Q: What does ML-r2SCAN give for the strontium–iridium anti-site defect pair in IrSr$_{4}$Ba (#12) (charge: 0)?
A: The defect formation energy E$_{form}$ of a closely spaced antisite pair is 2.44 eV.

Q: What does ML-r2SCAN+D4 give for In$_{14}$PuGe$_{3}$Sb$_{21}$ (#19)?
A: The G is 21.4 GPa.

Task: estimate the ML-r2SCAN result for amorphous silicon strontium yttrium oxynitride (Sr/(Si+Sr+Y) = 0.28, Y/(Si+Sr+Y) = 0.2, N/(N+O) = 0.05) (remark: a learned potential made the glass).
Answer: formation energy -3.15 eV per atom

Q: What does ML-r2SCAN give for CoSn on top of amorphous HfO$_{2}$ (remark: a learned potential made the glass)?
A: The unrelaxed W$_{ad}$ is 0.39 J m-2.